Rough figures, taken from calculations and perturbed at random

Compound; Case; Functional; Pairing energy ((Sn_Si–N_i)^-1 from Sn_Si^0 + N_i^-1, positive = bound) [eV]
Si; Sn_Si–N_i; approximate hybrid DFT (HSE06); 0.75